None of the values below was calculated or measured; each is a machine-learned estimate of what the named method would yield. Some random noise has been added.

In the estimated DFT-r2SCAN description of an interface between Al2Mg2O5 and Si(100) containing a substitutional gallium atom (remark: an idealized interface; a learned potential made the glass), the bulk-to-interface segregation energy is 0.1 eV.
In estimated DFT-r2SCAN, the solute segregation energy (energy with the dopant at its preferred interface site less that with it in the semiconductor) associated with the vanadium interstitial placed at the NbN-on-Si(100) interface (remark: an idealized interface) is -2.6 eV.
This section concerns interstitial tungsten at the Y0.8Ta0.2O1.7/SiGe3(001) interface (remark: an idealized interface; a learned potential made the glass), whose bulk-to-interface segregation energy in estimated DFT-r2SCAN is -0.2 eV.
System: one gallium atom in place of a host Ge atom at the interface of alpha-FeSi2 (tetragonal) on Ge(100) (remark: an idealized interface); functional: estimated DFT-r2SCAN; interface segregation energy (referenced to the dopant inside the semiconductor, negative if the best interface site attracts it): about -0.71 eV.
For the dopant segregation energy (positive if the dopant prefers the semiconductor interior to every interface site) for interstitial ruthenium at the boundary between SiGe(100) and a film of Sr5Si3 (relaxed from COD 8101453) (remark: an idealized interface), the estimated DFT-r2SCAN value is -1.2 eV.
Result for substitutional aluminum placed at the Ru (hcp)-on-Si(111) interface (remark: an idealized interface), estimated DFT-r2SCAN level, bulk-to-interface segregation energy: about -1.15 eV.
Checked the estimated DFT-r2SCAN interfacial segregation energy for one fluorine atom in an interstitial position at the junction of Ir2Si and Si(110) (remark: an idealized interface) and got -0.1 eV.
With estimated DFT-r2SCAN, the interfacial segregation energy for a substitutional tin atom placed at the K-on-Si(111) interface (remark: an idealized interface) is about -0.5 eV.
Within estimated DFT-r2SCAN, the bulk-to-interface segregation energy for the manganese interstitial located at the SiGe(100)/Nb5Si3 boundary (remark: an idealized interface) comes to about -3.1 eV.
In the estimated DFT-r2SCAN description of interstitial oxygen at the plane of contact between LaPd3 and Si(100) (remark: an idealized interface), the best-site segregation energy is -1.1 eV.
Property: best-site segregation energy; system: the CoSi/Ge(100) heterointerface hosting the lithium interstitial (remark: an idealized interface); estimated DFT-r2SCAN value: about -1.1 eV.
The entry for substitutional zinc on the Si site at an interface site in the La/Si(100) stack (remark: an idealized interface) records the estimated DFT-r2SCAN segregation energy (negative when the best interface site is more stable than a site inside the semiconductor) as -2.1 eV.
Property: dopant segregation energy (best interface site relative to the semiconductor interior, negative if the interface is preferred); system: the Ag_i defect at the junction of Gd and SiGe(110) (remark: an idealized interface); estimated DFT-r2SCAN value: -5.01 eV.
For an extra oxygen atom between lattice sites at an interface site in the La2O3/Si(100) stack (remark: an idealized interface; a learned potential made the glass), the segregation energy (negative when the best interface site is more stable than a site inside the semiconductor) expected from estimated DFT-r2SCAN is about -0.6 eV.
Entry for the V3Ge/Si(111) interface with the zirconium interstitial (remark: an idealized interface): estimated DFT-r2SCAN interface segregation energy (lowest-energy interface site minus semiconductor bulk site) = -3.04 eV.
In the case of the Pb (fcc)/SiGe(100) heterointerface hosting an interstitial silver atom (remark: an idealized interface), the solute segregation energy (energy with the dopant at its preferred interface site less that with it in the semiconductor) from estimated DFT-r2SCAN is -2.4 eV.
Applied to a single magnesium atom replacing Si at the interface of Os (hcp) on Si(110) (remark: an idealized interface), estimated DFT-r2SCAN gives the best-site segregation energy as -3.3 eV.
The solute segregation energy (energy with the dopant at its preferred interface site less that with it in the semiconductor) for the P_Si substitutional defect placed at the ErAs-on-Si(100) interface (remark: an idealized interface), according to estimated DFT-r2SCAN, is about -1.0 eV.
